Machine-learning estimates, not calculations

ML-estimated HSE06 gives Cl occupying one N site next to a single Ga vacancy in wurtzite GaN (P63mc) a binding energy evaluated at the conduction band's bottom of 4.41 eV.